Machine-learning estimates, not calculations

Cmcm yttrium monosilicide (010) on P4_2/mnm magnesium tantalate (101) was studied in estimated r²SCAN+rVV10 (remark: this method failed a lab check: work of separation), where its work of separation W_sep equals 1.39 J m-2.